Machine-learning estimates, not calculations

| compound | symmetry | system | method | remark | result |
|---|---|---|---|---|---|
| 4H-SiC | - | Mn–C complex (Mn_i–C_i) | surrogate HSE06 | - | binding energy (isolated defects minus complex) for neutral pair from neutral constituents 2.73 eV |
| HfO2 | Pca21 | Ni–W complex (Ni_i–W_Hf) | ML-predicted HSE06 | shallow levels aren't counted | charge-state transition level (3+/4+) referenced to the VBM 1.99 eV |
| theta-Al2O3 | - | Co–Mn complex (Co_i–Mn_Al) | ML-predicted HSE06 | - | binding energy (isolated defects minus complex) for (Mn_Al–Co_i)•• formed from Mn_Al× + Co_i•• 0.32 eV |